# Output of a DFT surrogate for real and hypothetical materials (not simulated directly)

Task: estimate the ML-r²SCAN+rVV10 result for single-layer GaTe in contact with Mg(10-10).
Answer: unrelaxed work of separation 0.32 J/m²

Task: estimate the ML-r²SCAN+rVV10 with HSE06 band edges result for fluorite-type PtIn$_2$(111)/cubic CaF$_2$(111) (remark: this method failed a lab check).
Answer: electron barrier 3.24 eV